Estimates for ideal, clean interfaces

ML-estimated r2SCAN+rVV10 gives Pd(111) on Ti-ended Ti3SiC2(0001) (312 MAX structure) (remark: this method has passed no lab check, and failed one on pairs that react) an interfacial work of separation of 5.6 J/m2.

ML-estimated r2SCAN+rVV10 predicts that Rb2CaH4 (001) with a NbRuSb (100) overlayer has an interfacial work of separation of 0.9 J/m2.

ML-estimated r2SCAN+rVV10 predicts that the HfGeO4 (112)/Rh (111) interface (remark: this method failed a lab check: a work of adhesion's change between two substrates) has an interfacial work of separation of 2 J/m2.

ML-estimated r2SCAN+rVV10 gives Cu2HgSiTe4 (001) with a PaAs (100) overlayer (remark: this method failed a lab check: work of separation) an interfacial work of separation of 0.9 J/m2.

ML-estimated r2SCAN+rVV10 gives Ag (100) with a NbIr (110) overlayer an interfacial work of separation of 3 J/m2.

ML-estimated r2SCAN+rVV10 gives KH (100) with a Nb (100) overlayer (remark: this method failed a lab check: work of separation) an interfacial work of separation of 0.8 J/m2.

ML-estimated r2SCAN+rVV10 predicts that ZrRu (110) with a ZrN (100) overlayer has an interfacial work of separation of 2.6 J/m2.

ML-estimated r2SCAN+rVV10 gives InTaO4 (110) with a Rb2Te (111) overlayer an interfacial work of separation of 0.8 J/m2.

ML-estimated r2SCAN+rVV10 gives AgCoO2 (0001) with a Ta2Se (001) overlayer (remark: this method failed a lab check: work of separation) an interfacial work of separation of 1.1 J/m2.

ML-estimated r2SCAN+rVV10 predicts that Pm-3m PdCu3(111) on P-3m1 TiS2(0001) (remark: this method failed a lab check: work of separation) has an interfacial work of separation of 1.5 J/m2.

ML-estimated r2SCAN+rVV10 predicts that the Ti-ended Ti2GaC (0001)/Pd (111) interface (remark: this method has passed no lab check, and failed one on pairs that react) has an interfacial work of separation of 5.5 J/m2.

ML-estimated r2SCAN+rVV10 gives K3OI (110) with a ZrCoBi (110) overlayer an interfacial work of separation of 0.4 J/m2.